Estimates, from a fitted model

# ML-estimated incompressibility [GPa]; ML-estimated heat of formation [eV/atom]; ML-estimated total thermal conductivity [W/(m K)]
Al3Cl7 = 9.6 -1.62 1.86
RbSe2O6 = 24.0 -1.02 1.41
CdAg3Cl5 = 34.8 -0.87 0.488
Cs2Nb8Se4O29 = 65 -2.25 1.58
GdRuO3 = 183 -2.48 4.48
TmRu4Sb12 = 102 -0.33 2.22
Dy3B2C3 = 132 -0.64 22.2
CeIr3Se2 = 148 -0.69 5.8
ScPO = 127 -2.47 6.2
RbLiSb2H2O7 = 49.0 -1.67 1.57
Mn2GaC = 146 -0.15 16.2
Co4Si2O7(OH)2 (Cmc21, no. 36) = 99 -1.90 3.36
Zr0.85Ni2Sn2.15 = 130 -0.49 17.3
In2CuSe4 = 38.0 -0.55 2.47
CaYb5 (P6/mmm, no. 191) = 17.1 -0.06 4.94
InAl2Au = 87 -0.26 48.4
Ta2AsC = 258 -0.69 27.9
Cr3P2 = 138 -0.55 5.4
ZnN2 = 80 0.12 7.4
Ca6MoS8 = 58 -2.03 2.70
CePdRu = 138 -0.57 9.4
P63/mmc Mn2GeC = 152 -0.14 14.3
NH4Sb4O6I = 27.4 -1.00 1.13
CdAsCl3F8 = 13.1 -1.60 0.94
NiMgF4 = 102 -3.02 6.0
ZrRh2 = 205 -0.68 12.5
CaN = 65 -0.83 5.4
Gd2Al2HCl13 = 19.4 -2.06 1.04
Nb0.9V0.1O0.927 = 232 -2.19 19.9
NdSe2 = 74 -1.82 3.15
Ti2Nb = 123 -0.03 13.8
Nb3Rh0.4Pd0.6 = 215 -0.23 9.5